Estimates from a network trained on simulations (not first-principles results):

With ML-r²SCAN+rVV10, we obtain for a VSe₂ contact to 1L-BiOBr a unrelaxed work of separation of 0.24 J/m². Calculations on Os2 P2 Th1 (space group Pnma) with ML-r²SCAN, quasi-harmonic to first order yield a mean linear thermal expansion at 300 K by r2SCAN of 6.6 10⁻⁶/K. Calculations on a Ga1 Hf1 Pb1 Pd1 Rh1(112) slab (space group P4/nmm) with ML-RPBE yield an adsorption energy of CO by RPBE of -1.25 eV. Calculations on an Al1 In2 Mo1 Tc4(110) slab (space group I4/mcm) with ML-r2SCAN yield a surface energy of 1.78 J/m2. With ML-r2SCAN, we obtain for an isolated Fe solute atom in body-centered cubic Nb a heat of solution from its element of 0.38 eV. With ML-r²SCAN with HSE06 band edges, we obtain for the point defect Vac_O in Ca1 Ge1 O3 (space group Pnma) (remark: further charges may be stable) a transition level above valence band (+1/0) of 3.14 eV. With ML-r²SCAN+U, we obtain for Ca2 Co3 Fe1 O12 Sr2 (space group Pm) a formation energy of -1.96 eV/atom. Calculations on HfSiO₄ with a Ba₃Pt metal gate with ML-r2SCAN (remark: a learned potential made the glass) yield a unrelaxed work of separation of 2.17 J/m². Calculations on In31SbO48 (space group R3) with ML-r²SCANh yield a static dielectric constant of 14.2. Calculations on Ce1 Sn1 Te4 (space group Cmc2₁) with ML-r²SCAN+rVV10 yield a mean lattice thermal conductivity with one isotope of each element at 300 K by the Boltzmann equation in r2SCAN of 1.18 W/(m K). Calculations on amorphous Ag39Te56S5 with ML-r2SCAN (remark: a learned potential made the glass) yield a static dielectric constant of 30.2. With ML-PBEsol, we obtain for Ag3Pd2Nb2 (space group Pbcm) a shear modulus of 51 GPa.